Surrogate-model predictions

Q: What does surrogate HSE06 give for Li on Al's site next to a vacancy of O in alpha-Al2O3 (R-3c)?
A: The binding energy (positive if they attract) (between neutral defects) is 7.49 eV.

Q: What does surrogate HSE06 give for interstitial C next to interstitial F in zinc-blende SiGe (F-43m) (an ordered alloy)?
A: The binding energy (positive if they attract) (C_i(+1) + F_i(-1) → C_i–F_i(0)) is 1.25 eV.